Estimated by a model fitted to DFT

formula & method & remark & work of separation [J/m²] \\
\hline
Immm Sr2PdO3 (001) covered by Fm-3m Pd (100) & ML-r2SCAN+rVV10 & this method failed a lab check: work of separation & 1.09 \\
Pmc21 AlGaN2(010) [wurtzite (10-10)] on I41/amd Mg2NF(101) & ML-r2SCAN+rVV10 & - & 1.38 \\
I-43d Cu15Si4(110) on Pm-3n Mo3Si(110) & ML-r2SCAN+rVV10 & - & 4.72 \\
P6_3/mmc Ti2AlN (0001) covered by Pm-3m Ba3SnO (111) & ML-r2SCAN+rVV10 & - & 2.33 \\
Immm Rb2PtS2 (001) covered by P6_3/mmc Ta3AlC2 (0001) & ML-r2SCAN+rVV10 & this method failed a lab check: work of separation & 0.64 \\
P6_3/mmc La (0001) covered by C2/m TiO (001) & ML-r2SCAN+rVV10 & - & 2.24 \\
Fdd2 Sr3P4 (100) covered by Fm-3m LiF (100) & ML-r2SCAN+rVV10 & - & 0.24 \\
P2_12_12 Pd7Se4 (010) covered by P4/mmm MnPt (001) & ML-r2SCAN+rVV10 & - & 3.21 \\
R-3 BaSnF6 (01-12) covered by Fd-3m C (110) & ML-r2SCAN+rVV10 & - & 0.5 \\
Fm-3m KBr (110) covered by P4_2/mnm MgF2 (110) & ML-r2SCAN+rVV10 & - & 0.65 \\
P6_3/mmc Ti2AlC (0001) covered by P6_3/mmc Pt2Si3 (0001) & ML-r2SCAN+rVV10 & - & 4.3 \\
Ti (0001)/HfSiO4 (100) interface & ML-r2SCAN+rVV10 & this method failed a lab check: a work of adhesion's change between two substrates & 1.95 \\
F-43m GaN (110) covered by Fd-3m YRh2 (110) & ML-r2SCAN+rVV10 & this method failed a lab check: work of separation & 2.81 \\
P4/nmm SrHCl (001) covered by I4/mmm CaO2 (001) & ML-r2SCAN+rVV10 & - & 0.25 \\
P4_2/nmc ZrO2 (100) covered by Pm-3m VTc (111) & ML-r2SCAN+rVV10 & this method failed a lab check: work of separation & 2.54 \\
Pm-3m ScRh3 (111) covered by C2/m NbTe2 (20-1) & ML-r2SCAN+rVV10 & - & 1.91 \\
Pm-3m SmRh (100) covered by Imm2 Cu2SnTe3 (010) & ML-r2SCAN+rVV10 & - & 2.25 \\
Pm-3m ScPd3 (100) covered by Fm-3m Ag (110) & ML-r2SCAN+rVV10 & - & 2.82 \\
I4/mmm SrGa4 (112) covered by P-3m1 Ag2F (01-11) & ML-r2SCAN+rVV10 & - & 1.64 \\
P6_3/mmc Ta2AlC (0001) covered by P6_3/mcm Sc5Ge3 (10-10) & ML-r2SCAN+rVV10 & - & 4.05 \\
R-3m NaHF2 (01-12) covered by P6_3mc CdBr2 (0001) [4H polytype] & ML-r2SCAN+rVV10 & - & 0.17 \\
Cmcm ScGe(001) on I41md NbAs(101) & ML-r2SCAN+rVV10 & - & 2.31 \\
P6_3/mmc GaS (0001) covered by Im-3m Ta (110) & ML-r2SCAN+rVV10 & this method failed a lab check: work of separation & 2.04 \\
R-3c Ga2O3 (10-11) covered by Pm-3m TbHg (111) & ML-r2SCAN+rVV10 & this method failed a lab check: work of separation & 3.34 \\